Learned estimates of DFT results (not calculations).

When a Cr-on-La antisite defect in lanthanum chromite (R-3c, no. 167) is calculated with ML-r2SCAN with HSE06 band edges (remark: further charges may be stable), the E(0/-) - E_VBM is 2.9 eV.
We ran ML-r2SCAN+rVV10 with HSE06 band edges on the Cu3Au(111)/Sr-terminated orthorhombic perovskite-type strontium hafnate (010) interface and found that its ΦBn is 2.8 eV.
When amorphous Sb8S56Se36 is calculated with ML-r2SCAN with HSE06's shift (remark: a learned potential made the glass; this method failed a lab check), the predicted Tauc band gap is 1.7 eV.
We ran ML-r2SCAN on ScPdRh6 (P4/mmm) and found that its predicted band gap Eg is 0.0 eV.
When CaNiP2O7 (P-1, no. 2) is calculated with ML-r2SCAN+U (remark: without LO-TO splitting), the highest Γ-point phonon frequency is 1206 cm⁻¹.
We ran ML-r2SCAN with HSE06's shift on amorphous Ge41Te52Se7 (remark: a learned potential made the glass; this method failed a lab check) and found that its predicted Tauc band gap is 0.4 eV.
When the (101) face of barite-type rubidium perchlorate is calculated with ML-r2SCAN+rVV10, the E_surf is 0.3 J/m².
We ran ML-r2SCAN on the (110) face of Mg9Zn6Ga4B6N20 (Immm, no. 71) and found that its E_surf is 1.2 J/m².
We ran ML-r2SCAN+rVV10 with HSE06 band edges on the iron(110)–single-layer molybdenum diselenide interface (remark: this method failed a lab check) and found that its ΦBn is 0.8 eV.
We ran ML-r2SCAN on the (100) surface of Ni2PtSb (I4/mmm) and found that its vacuum work function is 4.7 eV.
When the F impurity in Ag at T = 900 K is calculated with ML-r2SCAN, the grain boundary segregation free energy is -0.6 eV.
We ran ML-r2SCAN on the Tc impurity in Ag at T = 450 K and found that its grain boundary segregation free energy is 0.0 eV.
We ran ML-r2SCAN on Y4Si3S12 (R3c, no. 161) and found that its lattice contribution to the thermal conductivity at room temperature (directional average, single isotope per element, r2SCAN + BTE) is 0.6 W/m·K.
When cesium manganese fluoride (P63/mmc, no. 194) is calculated with ML-HSE06, the predicted band gap Eg is 5.5 eV.
When Y10Ir5Bi (P4/nbm, no. 125) is calculated with ML-r2SCAN, the ΔHf is -0.8 eV per atom.
We ran ML-r2SCAN on a learned potential's paths on interstitial La diffusion in La3ScO6 (R3m, no. 160) (ion charge: 3, path: the easiest) and found that its diffusion barrier is 1.2 eV.
When Y3Tc2Bi2BrO11 (P4/mmm, no. 123) is calculated with ML-HSE06, the ε_inf is 5.3.
When Os(0001) on BaO(001) (rock salt structure) is calculated with ML-r2SCAN+rVV10 with HSE06 band edges, the ΦBn is 2.0 eV.
When the (101) surface of GaTa2F11 (Ibam) (from the bulk band edges) is calculated with ML-r2SCAN, the IP is 8.0 eV.
When HfGa3 on top of indium arsenide (001) is calculated with ML-r2SCAN, the energy per unit interface area is 0.8 J/m².
When a Ga0.0625In0.9375As/In0.6875Ga0.3125As0.625Sb0.375 heterostructure, coherently strained to (110)-oriented InP is calculated with ML-HSE06+SOC (remark: this method failed a lab check), the valence band discontinuity ΔEv (positive if higher in In0.9375Ga0.0625As) is -0.4 eV.
When a native Ga interstitial in TlGaP2 (R3m, no. 160) (in the growth that favours it most) is calculated with ML-r2SCAN with HSE06 band edges (remark: further charges may be stable), the defect formation energy with EF halfway between the VBM and CBM is 2.6 eV.
When Hf2Ga3 on top of cadmium telluride (110) is calculated with ML-r2SCAN, the energy per unit interface area is 0.9 J/m².
When BaTlSn3C7 (P63mc, no. 186) is calculated with ML-r2SCAN, the predicted band gap Eg is 0.0 eV.